Surrogate-model predictions

crystal, case, theory, result
cubic GaAs, first-neighbour pair formed by Te occupying one As site and a single Nb atom replacing Ga, ML-estimated HSE06, pair binding energy at total charge +2 -0.21 eV
Si-I, complex of interstitial Cl and Pd on the Si sublattice at nearest-neighbour separation, surrogate HSE06, binding energy of the complex formed via Pd_Si(-1) + Cl_i(0) → Pd_Si–Cl_i(-1) 1.34 eV